# Predictions of a model fitted to DFT for real and hypothetical materials (not first-principles results)

crystal & space group & case & functional & remark & result \\
\hline
Ag$_2$GeTe$_3$(001) surface & P2$_1$/c & - & ML-DFT (r2SCAN) & - & valence band maximum below the vacuum level 5.07 eV \\
Cu(111) on AlF3(11−20) (rhombohedral trifluoride structure) & - & - & ML-r2SCAN+rVV10 with HSE06 band edges & - & Φ$_{Bn}$ 1.78 eV \\
Sr$_3$SnO$_4$(O$_2$) & P2$_1$/c & neutral O monovacancy, O-rich limit & ML-DFT (r2SCAN) & - & defect formation energy 1.41 eV \\
Ac$_2$NClF$_8$ & P4$_2$nm & - & ML-DFT (r2SCAN) & - & m$_e$* 15.5 m_e \\
Cd$_2$GeSiP$_4$ & I$\bar{4}$ & neutral Cd monovacancy, Cd-rich limit & ML-r2SCAN+rVV10 & - & defect formation energy 3.12 eV \\
Mg$_2$WS$_4$O$_7$ & Cm & - & ML-DFT (r2SCAN) & - & formation enthalpy -1.77 eV atom⁻¹ \\
ZnMnGe$_2$ & Pnma & - & ML-DFT (r2SCAN) & - & plasma frequency ω$_p$ 2.79 eV \\
V$_2$O$_5$ & Pmmn & N-on-O substitution, at the chemical potential limit most favorable to the defect & ML-r2SCAN+rVV10 with HSE06 band edges & further charges may be stable & E$_{form}$ (E$_F$ at midgap) 3.52 eV \\